Within ML-HSE06 hybrid DFT, the (0 0 1) GdNaO2 surface in I4_1/amd, no. 141 (from the bulk band edges) is found to have an ionization potential of 5.2 eV.
the (0 0 1) Cl10ORb4Ru2 surface in I4/mmm, no. 139 (from the bulk band edges) was studied in ML-r2SCAN+rVV10, where its ionization potential equals 5.2 eV.
Within ML-r2SCAN meta-GGA, the (1 1 0) zinc aluminum selenide surface in Imma, no. 74 (from the bulk band edges) is found to have an ionization potential of 5.7 eV.
Within ML-r2SCAN meta-GGA, the (-1 1 1) Gd4La2O21Sn2Ti4 surface in P-1, no. 2 (from the bulk band edges) is found to have an ionization potential of 6.7 eV.
Within ML-r2SCAN meta-GGA, the (10-10) BaCa2O3 surface in P6_3/mmc, no. 194 (from the bulk band edges) is found to have an ionization potential of 3.3 eV.
the (0 0 1) CuOPmSe surface in P4/nmm, no. 129 (from the bulk band edges) was studied in ML-HSE06 hybrid DFT (remark: 4f levels left out), where its ionization potential equals 5.6 eV.
the (0 1 0) CuGa3S4Te surface in P1, no. 1 (from the bulk band edges) was studied in ML-r2SCAN meta-GGA, where its ionization potential equals 5.6 eV.
Within ML-r2SCAN meta-GGA, the (511) surface of LiHfPtGa in F-43m (from the bulk band edges) is found to have an ionization potential of 3.8 eV.
Within ML-r2SCAN meta-GGA, the (100) surface of SrNdLiS3 in Pnma (from the bulk band edges) (remark: 4f levels left out) is found to have an ionization potential of 5.6 eV.
Within ML-HSE06 hybrid DFT, the (0 1 0) Ag3Se2Te2V surface in Cmm2, no. 35 (from the bulk band edges) is found to have an ionization potential of 5.0 eV.
The (101) surface of Cs2MgSnTe4 in P-1 (from the bulk band edges) was studied in ML-HSE06 hybrid DFT, where its ionization potential equals 4.8 eV.
Within ML-r2SCAN meta-GGA, the (10-11) As2BBa2InO10 surface in P3_121, no. 152 (from the bulk band edges) is found to have an ionization potential of 6.7 eV.
The (22-1) surface of CaNiO2 in C2/c (from the bulk band edges) was studied in ML-r2SCAN meta-GGA, where its ionization potential equals 4.2 eV.
Within ML-HSE06 hybrid DFT, the (1 1 0) MgNPS2 surface in I-4, no. 82 (from the bulk band edges) is found to have an ionization potential of 7.5 eV.
the (1 1 0) barium hydride surface in Fm-3m, no. 225 (from the bulk band edges) was studied in ML-r2SCAN+rVV10, where its ionization potential equals 3.9 eV.
the (0 1 0) Ba3Nb2O8 surface in C2/c, no. 15 (from the bulk band edges) was studied in ML-r2SCAN meta-GGA, where its ionization potential equals 5.1 eV.
Within ML-r2SCAN+rVV10, the (11-21) surface of In3SbS4 in P63 (from the bulk band edges) is found to have an ionization potential of 5.5 eV.
the (1 0 -1) C15H8Cl4N2O surface in P-1, no. 2 (from the bulk band edges) was studied in ML-HSE06 hybrid DFT, where its ionization potential equals 6.1 eV.
The (11-1) surface of Ir2P2O7 in C2/m (from the bulk band edges) was studied in ML-r2SCAN+U, where its ionization potential equals 6.5 eV.
Within ML-HSE06 hybrid DFT, the (2 1 0) GePtTe surface in P2_13, no. 198 (from the bulk band edges) is found to have an ionization potential of 5.0 eV.
Within ML-HSE06 hybrid DFT, the (11-20) H7Mg3Re surface in P6_3/mmc, no. 194 (from the bulk band edges) is found to have an ionization potential of 5.5 eV.
Within ML-HSE06 hybrid DFT, the (10-11) surface of NaNbO2 in P63/mmc (from the bulk band edges) is found to have an ionization potential of 3.2 eV.
The (211) surface of MgMnSiO5 in P-1 (from the bulk band edges) was studied in ML-HSE06 hybrid DFT, where its ionization potential equals 8.6 eV.
the (1 0 3) Ca2Se3Sn surface in Immm, no. 71 (from the bulk band edges) was studied in ML-HSE06 hybrid DFT, where its ionization potential equals 4.3 eV.
the (0 1 1) beta-barium metaphosphate surface (from the bulk band edges) was studied in ML-HSE06 hybrid DFT, where its ionization potential equals 7.5 eV.
Within ML-HSE06 hybrid DFT, the (10-17) surface of CoIrF6 in R-3 (from the bulk band edges) is found to have an ionization potential of 8.6 eV.
the (1 1 -1) AuOPS4Zn surface in C2/c, no. 15 (from the bulk band edges) was studied in ML-r2SCAN meta-GGA, where its ionization potential equals 6.3 eV.
the (1 1 0) O10Sr4Zr3 surface in Pba2, no. 32 (from the bulk band edges) was studied in ML-r2SCAN meta-GGA, where its ionization potential equals 5.7 eV.
Within ML-r2SCAN+rVV10, the (1 0 -1) Al2CsLiS2Te2 surface in C2/m, no. 12 (from the bulk band edges) is found to have an ionization potential of 5.3 eV.
the (0 2 1) BaCuTe3Y surface in Cmcm, no. 63 (from the bulk band edges) was studied in ML-r2SCAN+rVV10, where its ionization potential equals 5.0 eV.
The (111) surface of BeSi34B2C36 in Cm (from the bulk band edges) was studied in ML-r2SCAN meta-GGA, where its ionization potential equals 5.6 eV.
Within ML-HSE06 hybrid DFT, the (10-10) C9H8OS surface in P321, no. 150 (from the bulk band edges) is found to have an ionization potential of 5.6 eV.